ZnGa2GeN4 in I-42m, Eu on Zn's site; ML-HSE06 (remark: further charges may be stable); (+/0) donor level below the conduction band: 1.29 eV
orthorhombic PrBO<sub>3</sub> in Pnma, substitutional silicon impurity at the boron site (Si<sub>B</sub>); ML-r2SCAN with HSE06 band edges (remark: further charges may be stable; 4f levels left out); (+/0) donor level below the conduction band: 2.68 eV
orthorhombic aluminum molybdenum oxide Al<sub>2</sub>Mo<sub>3</sub>O<sub>12</sub> in Pbcn, hydrogen interstitial (H<sub>i</sub>); ML-DD-RSH-CAM (remark: further charges may be stable); (+/0) donor level below the conduction band: 2.19 eV
trigonal yttrium scandium nitride YSc<sub>2</sub>N<sub>3</sub> in P-3m1, hydrogen interstitial (H<sub>i</sub>); ML-r2SCAN with HSE06 band edges (remark: further charges may be stable); (+/0) donor level below the conduction band: 0.01 eV
orthorhombic LiB<sub>13</sub>C<sub>2</sub> in Imma, substitutional nitrogen impurity at the carbon site (N<sub>C</sub>); ML-DD-RSH-CAM (remark: further charges may be stable); (+/0) donor level below the conduction band: 2.06 eV
orthorhombic NdPS in Pnma, substitutional fluorine impurity at the sulfur site (F<sub>S</sub>); ML-HSE06 (remark: further charges may be stable; 4f levels left out); (+/0) donor level below the conduction band: 0.02 eV
BaO in P63/mmc, F on O's site; ML-r2SCAN with HSE06 band edges (remark: further charges may be stable); (+/0) donor level below the conduction band: 0.00 eV
monoclinic C<sub>14</sub>H<sub>11</sub>NO<sub>4</sub> in C2/c, substitutional fluorine impurity at the oxygen site (F<sub>O</sub>); ML-HSE06 (remark: further charges may be stable); (+/0) donor level below the conduction band: 2.06 eV
tetragonal cadmium zinc selenide CdZnSe<sub>2</sub> in P-4m2, substitutional rhodium impurity at the cadmium site (Rh<sub>Cd</sub>); ML-DD-RSH-CAM (remark: further charges may be stable); (+/0) donor level below the conduction band: 1.53 eV
tetragonal calcium zirconium vanadium oxide CaZrV<sub>2</sub>O<sub>8</sub> in I-4m2, substitutional nitrogen impurity at the oxygen site (N<sub>O</sub>); ML-DD-RSH-CAM (remark: further charges may be stable); (+/0) donor level below the conduction band: 2.98 eV
tetragonal silver bismuth selenide AgBiSe<sub>2</sub> in I-42d, silver interstitial (Ag<sub>i</sub>); ML-HSE06 (remark: further charges may be stable); (+/0) donor level below the conduction band: 0.03 eV
Zn3Ga2S6 in R3, Ga on Zn's site; ML-HSE06 (remark: further charges may be stable); (+/0) donor level below the conduction band: 0.33 eV